Machine-learning estimates, not calculations

- CuZn(110) on Li-ended LiAlO2(101) (γ-LiAlO2 structure): ML-r²SCAN+rVV10 (remark: this method failed a lab check: a work of adhesion's change between two substrates) interface separation energy 0.7 J m-2